| crystal | space group | system | theory | remark | result |
|---|---|---|---|---|---|
| (0001)-oriented Ti₂CSb surface | R3̄m, #166 | - | an ML model of the study of adsorption in HSE06+D4 (starting from r2SCAN's structures) | - | adsorption energy of H by HSE06+D4 -1.10 eV |
| (213̄0)-oriented Li₂ZnO₂ surface | P6₃/mmc, #194 | from the bulk band edges | ML-r2SCAN+rVV10 | - | ionization energy 4.85 eV |
| Rb6Ho4Hf3U9O42 | P-1 | - | ML-DD-r2SCANH with spin-orbit coupling | 4f levels left out | predicted band gap 4.45 eV |
| (110)-oriented TaIr₃H surface | Pm3̄m, #221 | - | ML-RPBE | - | adsorption energy of OH by RPBE -0.68 eV |
| Ba₂NiF₆ | Cmce, #64 | - | ML-r2SCAN+U | - | energy of formation -3.58 eV/atom |
| Y₂Mg₂O₅ | Pnnm, #58 | - | ML-r2SCAN+rVV10 | without LO-TO splitting | top optical phonon 694 cm-1 |
| La2CuP2O | C2/m | - | ML-DFT-r2SCAN | - | shear modulus 45.6 GPa |
| Cu2LiSe2Pd | Cc | - | ML-DFT-r2SCAN | - | shear modulus 18.3 GPa |
| Ti₂IrNi | F4̄3m, #216 | - | ML-DFT-r2SCAN | - | plasma frequency 3.80 eV |
| melt-quenched amorphous Sr–Nb–Al–O–N (17.3 at.% Sr, 15.2 at.% Nb, 9.7 at.% Al, 33.5 at.% O and 24.3 at.% N) | - | - | ML-r2SCAN with HSE06's shift | a learned potential made the glass; this method failed a lab check | predicted Tauc gap 3.50 eV |
| interface of BaSnO₃ with PbTiO₃ grown on KTaO₃(001) | - | - | an ML model of a dielectric-dependent hybrid with spin–orbit coupling | this method failed a lab check | hole barrier from the first layer into the second -1.68 eV |
| hexagonal ZrB₂(101̄1)/hexagonal CdSe(101̄0) interface | - | - | ML-r2SCAN+rVV10 with HSE06 band edges | this method failed a lab check | electron barrier -0.11 eV |
| interface of Ba₀.₅Sr₀.₅HfO₃ with SrZr₀.₂₅Sn₀.₇₅O₃ grown on PrScO₃(001) | - | - | an ML model of a dielectric-dependent hybrid with spin–orbit coupling | this method failed a lab check | hole barrier from the first layer into the second 0.16 eV |
| (101̄)-oriented Ir₆O surface | C2/m, #12 | - | ML-DFT-r2SCAN | - | work function 5.43 eV |
| tetragonal AlInP₂(001) [zincblende (100)] deposited on cubic Mg₃NF₃(100) | - | - | ML-r2SCAN+rVV10 with HSE06 band edges | - | valence offset (film less substrate) 1.70 eV |
| melt-quenched amorphous Sr–Si–Mg–O–N (21.9 at.% Sr, 15.4 at.% Si, 6.6 at.% Mg, 50 at.% O and 6.2 at.% N) | - | - | ML-DFT-r2SCAN | a learned potential made the glass | formation energy -2.91 eV/atom |